# A fitted model's guesses for known or invented materials (not calculations)

When the (1 2 0) facet of Nb2MoSb (space group Ama2) is calculated with ML-r²SCAN, the surface energy γ is 2.13 J/m^2.
We ran ML-HSE06 + spin-orbit coupling on In0.625Ga0.375As/Hg0.1875Zn0.5Cd0.3125Se, strained to In0.5625Ga0.4375As (001) (remark: this method failed a lab check) and found that its electron barrier from In0.625Ga0.375As into Hg0.1875Zn0.5Cd0.3125Se is 0.13 eV.
When In0.125Ga0.875As/Al0.875Ga0.125As on Al0.875Ga0.125As(001) is calculated with ML-HSE06 + spin-orbit coupling (remark: this method failed a lab check), the hole barrier from In0.125Ga0.875As into Al0.875Ga0.125As is 0.56 eV.
We ran ML-r2SCAN+rVV10 on Fe(110) on NiGe(210) (MnP structure) (remark: this method failed a lab check) and found that its work of interfacial separation per unit area is 3.22 J/m^2.
We ran ML-r²SCAN on SrCaTlInAs2H2 (space group P3) and found that its compression modulus is 31.8 GPa.
When a-Al0.6In0.4O1.5 on GaN is calculated with ML-r2SCAN with hybrid band edges (remark: a learned potential made the glass; this method failed a lab check), the conduction band discontinuity (barrier for electrons) is -0.03 eV.
We ran ML-r²SCAN on Zn2SiTe4 (space group I-4) and found that its shear elastic modulus is 22.6 GPa.
When BaSiSe3 (space group Pnma) is calculated with ML-r²SCAN, the ε_elec from r2SCAN is 5.50.
We ran ML-r2SCAN+rVV10 with HSE06 band edges on the InSe (0001) [P63/mmc]/TlSe (100) [I4/mcm] interface and found that its hole barrier from InSe into TlSe is -0.26 eV.
When La3Yb3BRhN6 (space group Cm) is calculated with ML-r²SCAN (remark: without LO-TO splitting), the highest phonon wavenumber at q = 0 (without LO–TO splitting) is 1099 1/cm.
We ran ML-r2SCAN+rVV10 with HSE06 band edges on R-3 CaMgC2O6(10-14) on P63mc GaN(10-10) and found that its hole barrier from CaMgC2O6 into GaN is -2.14 eV.
When RbAgSO4 (space group P31c) is calculated with ML-r²SCAN, the hole mass is 3.9 m₀.
We ran ML-r2SCAN+U on Li2Y3V2Fe2O13 (space group I4/mmm) and found that its hole mass is 5.8 m₀.
When the point defect N_S in BaAu2SnS4 (space group C2221) is calculated with ML-r2SCAN+rVV10 with HSE06 band edges (remark: further charges may be stable), the (0/-) CTL above the VBM is 0.28 eV.
When La(111) on Al-ended Ta2AlC(0001) (211 MAX structure) is calculated with ML-r2SCAN+rVV10 (remark: this method failed a lab check), the work of interfacial separation per unit area is 2.63 J/m^2.
When Mg2La on Si(001) is calculated with ML-r²SCAN, the energy per unit interface area is -0.19 J/m^2.
When amorphous Li81Au10Cu9 is calculated with ML-r²SCAN (remark: a learned potential made the glass; the modulus is about 15% above a fully relaxed glass's), the Young modulus is 33.0 GPa.
When Sc5Fe2La (space group P4/mmm) is calculated with ML-r²SCAN, the predicted bandgap energy is 0.00 eV.
We ran ML-r2SCAN+rVV10 on the interface between TiN (001) and BaWO4 (001) (scheelite type) (remark: this method failed a lab check) and found that its work of interfacial separation per unit area is 0.73 J/m^2.
When Zn3CdF8 (space group Pm-3m) is calculated with ML-r²SCAN, the hole mass is 2.65 m₀.
When Ca2HgCl6 (space group P-31m) is calculated with ML-r²SCAN, the ε_elec from r2SCAN is 3.10.
When Gd3Y5O12 (space group P-1) is calculated with ML-r²SCAN, the shear elastic modulus is 65 GPa.
We ran ML-r2SCAN+rVV10 on SrY2O4 (001) [Pnma] with a TaNi2 (001) [I4/mmm] overlayer (remark: this method failed a lab check) and found that its interface separation energy is 1.77 J/m^2.
When the point defect F_i in BaTaF7 (space group Pa-3) (in the growth that favours it most) is calculated with ML-r2SCAN with HSE06 band edges (remark: further charges may be stable), the ΔHf (EF = E_VBM + Eg/2) is 0.98 eV.
When PbCdPF (space group P4/nmm) is calculated with ML-r²SCAN, the high-frequency relative permittivity is 10.1.
We ran ML-r²SCAN on Zn in dilute solid solution in bct In and found that its heat of solution ΔH_sol from the pure element is 0.41 eV.
When Nb2O2N (space group P-6c2) is calculated with ML-r²SCAN, the ΔEf is -2.10 eV atom⁻¹.
We ran ML-r²SCAN on Ra2MnO3 (space group Immm) (remark: without LO-TO splitting) and found that its highest phonon wavenumber at q = 0 (without LO–TO splitting) is 440 1/cm.
We ran ML-r²SCAN on amorphous 92Ta2O5–8Bi2O3 (mol%) (remark: a learned potential made the glass) and found that its static dielectric constant is 20.2.
We ran ML-r²SCAN on Ni2Ge (space group Cmc21) and found that its ΔEf is -0.22 eV atom⁻¹.
We ran ML-DD-r2SCANH with spin-orbit coupling on K2YSbTe4 (space group P2/m) and found that its predicted bandgap energy is 1.68 eV.
We ran ML-r²SCAN on Nb3Al15Ga7N11 (space group P-1) and found that its predicted bandgap energy is 0.00 eV.